Estimates from a network trained on simulations (not first-principles results):

Calculations on rock salt-type ZrN(110) with a Pt(111) overlayer with ML-r²SCAN+rVV10 (remark: this method failed a lab check) yield a work of separation of 4.19 J/m².